Provenance: each value below was estimated by a machine-learned model emulating the named method, and none was calculated or measured. Some random noise has been added.

Estimated HSE06 | Cl at a site normally held by N adjacent to a single Ta atom replacing Al in AlN | pair binding strength (energy by which the neutral pair lies below its separate neutral constituents) | -0.04 eV
Turning to a single Si atom replacing O directly beside the Hf_i defect in CeO2 (Fm-3m), the estimated HSE06 pair dissociation energy (energy needed to split the neutral pair into isolated neutral defects) amounts to 0.80 eV.
Here the pair stabilization energy (energy saved by combining two neutral defects into a neutral complex) for a defect pair in InGaZnO4 (P2/m) with Na at a site normally held by In next to the Mn interstitial is given by estimated HSE06 as 5.2 eV.
For the Si monovacancy in the first coordination shell of the Pt_Si substitutional defect in orthorhombic Si2N2O (remark: all defects neutral), the defect-pair binding energy at the estimated HSE06 level of theory is about 4.6 eV.
Turning to a pair of adjacent defects in Y2O3 comprising substitutional C on the O site and a single vanadium interstitial, the estimated HSE06 binding energy (neutral pair relative to its separate neutral parts, positive if bound) amounts to 6.56 eV.
For an interstitial C atom directly beside one Ta atom in an interstitial position in CdTe, estimated HSE06 gives the binding energy (separated minus paired, all defects neutral) as 3.79 eV.
Our estimated HSE06 estimate of the defect-pair binding energy (all species neutral, positive for attraction) for Bi occupying one C site as a nearest neighbour of a single Ba atom replacing Si in 4H-SiC is 1.4 eV.
Property: defect binding energy (pair and separate parts all uncharged, positive means bound); system: a defect pair in BeO with one Ti atom in place of a host Be atom next to interstitial S; estimated HSE06 value: 6.32 eV.
Using estimated HSE06, we find that the pair dissociation energy (energy needed to split the neutral pair into isolated neutral defects) for a single Fe interstitial directly beside an extra Pd atom between lattice sites in rutile GeO2 is 0.4 eV.
The estimated HSE06 data give the neutral-state binding energy for one As atom in place of a host O atom next to F on the O sublattice in TiO2 (I41/amd) as 1.5 eV.
Based on estimated HSE06, the binding energy (neutral pair relative to its separate neutral parts, positive if bound) for an extra Cr atom between lattice sites next to the W interstitial in bixbyite In2O3 is estimated at 2.0 eV.
For a system consisting of one W atom in an interstitial position in the first coordination shell of an interstitial Na atom in CaF2, the estimated HSE06 binding energy (cost of moving the two defects far apart, all species neutral) is about -0.4 eV.
In this work, the neutral-pair binding energy (positive when the pair is more stable than its separate neutral parts) for Nb occupying one Sn site directly beside the Ni_i defect in SnO2 (P42/mnm) at the estimated HSE06 level is about 0.5 eV.
For the defect-pair binding energy for one S atom in place of a host N atom in the first coordination shell of one Mg atom in place of a host B atom in cubic BN (remark: all defects neutral), the estimated HSE06 value is 4.4 eV.
